SnCu5Ge (P4/mmm, No. 123)
functional: ML-r2SCAN
reflectance (dip in reflectance): 40.4 %

GaBa2SiAs (Pmmn, No. 59)
functional: ML-r²SCAN+rVV10
reflectance (dip in reflectance): 32.1 %

Cu16Ga12Al3LaCa8 (P-4m2, No. 115)
functional: ML-r2SCAN
reflectance (dip in reflectance): 48.0 %

Rh2Sn2Ag2GaIn (P4/nmm, No. 129)
functional: ML-r2SCAN
reflectance (dip in reflectance): 49.8 %